Machine-learning estimates, not calculations

- 4H-SiC (space group P63mc), C vacancy as a nearest neighbour of an extra Li atom between lattice sites: ML-estimated HSE06 binding energy (attraction positive) for v_C(+2) + Li_i(+1) → v_C–Li_i(+3) -0.09 eV
- wurtzite GaN (space group P63mc), complex of a single La atom replacing Ga and the C_N substitutional defect at nearest-neighbour separation: ML-HSE06 (remark: shallow levels aren't counted) thermodynamic charge transition level (0/-1) from the valence band 1.55 eV
- wurtzite AlN (space group P63mc), complex of interstitial H and a N interstitial: ML-HSE06 (remark: shallow levels aren't counted) transition level for -2/-4 relative to the VBM 5.58 eV
- silicon, interstitial Na atom directly beside interstitial Mn: ML-estimated HSE06 binding energy (positive if they attract) (between neutral defects) 0.35 eV
- monoclinic HfO2, 1NN complex of interstitial K with Re occupying one Hf site: ML-HSE06 (remark: shallow levels aren't counted) 0/-1 ionization level above the VBM 4.61 eV
- SiGe, ordered as zinc blende (the real alloy is random), nearest-neighbor pair of indium in place of one silicon atom and barium substituting for germanium: surrogate HSE06 (remark: shallow levels aren't counted) position of the 0/-1 level above the VBM 0.55 eV
- 2H-MoS2 (space group P63/mmc), Ti_Mo-Cl_i complex: ML-estimated HSE06 (remark: shallow levels aren't counted) ε(0/-1) above the valence band maximum 0.23 eV
- hexagonal La2O3 (space group P-3m1), interstitial Be next to interstitial Ni: estimated HSE06 (remark: shallow levels aren't counted) +2/0 charge-state transition energy above the VBM 3.94 eV
- crystalline InGaZnO4, with Ga and Zn ordered in rows, S_O-W_In complex: estimated HSE06 (remark: shallow levels aren't counted) (+2/+1) level measured from the valence band maximum 2.53 eV
- β-Ga2O3 (space group C2/m), chlorine substituting for oxygen paired with a Nb_Ga substitution: surrogate HSE06 fixed-charge binding energy (q = +1) -0.03 eV
- Al, vacancy-assisted As on Al sites (with V_Al), fcc: ML-predicted r2SCAN kinetic barrier to long-range diffusion 0.9 eV
- bulk 2H-WS2, As on W's site next to Be on W's site: surrogate HSE06 energy released by the reaction As_W(0) + Be_W(0) → As_W–Be_W(0) 0.36 eV
- zircon (ZrSiO4), Ge on Si's site next to Y on Zr's site: ML-predicted HSE06 (remark: shallow levels aren't counted) E(0/-1) − E_VBM 0.5 eV
- rutile TiO2 (space group P42/mnm), Mg-on-Ti substitution adjacent to the Zn-on-Ti substitution: surrogate HSE06 (remark: shallow levels aren't counted) 0/-2 level, VBM-referenced 0.57 eV
- Al2O3 (space group R-3c), copper migration by the interstitial mechanism, corundum, charge 0: ML-predicted r2SCAN energy barrier for diffusion (excluding formation) 1.45 eV
- α-quartz SiO2, P replacing a Si atom beside a Ga atom occupying an O site: ML-estimated HSE06 neutral binding energy 4.94 eV
- germanium, B_Ge-Mg_Ge complex: estimated HSE06 association energy for B_Ge(-1) + Mg_Ge(-2) → B_Ge–Mg_Ge(-3) -0.39 eV
- orthorhombic YF3, +5 state of Nb_i: estimated r2SCAN migration enthalpy 2.51 eV
- BAs, Si_i [+4], zinc-blende: ML-r2SCAN hopping barrier for long-range diffusion 2.53 eV
- GaSb, Ge_int carrying total charge 0, zinc-blende: ML-predicted r2SCAN migration barrier 0.56 eV
- hexagonal GeO2, B_Ge-N_O complex: estimated HSE06 binding energy (positive if they attract) (B_Ge(0) + N_O(+1) → B_Ge–N_O(+1)) 2.67 eV
- zinc-blende GaAs, nearest-neighbor pair of interstitial Fe and C on the As site: ML-estimated HSE06 complex binding energy for total charge -1 0.15 eV
- rock-salt MgO, extra, interstitial Li atom beside interstitial Fe: surrogate HSE06 complex binding energy, Fe_i(+2) + Li_i(+1) → Fe_i–Li_i(+3) -0.65 eV
- 2H-WSe2 (space group P63/mmc), complex of a F_Se substitution and Sb in place of one W atom: ML-HSE06 binding energy (positive if they attract) (between neutral defects) 1.76 eV